Within ML-DFT (r2SCAN), Mg2Al2O5 in Imma (at 300 K) is found to have an isotopically pure lattice thermal conductivity of 26.3 W/(m K).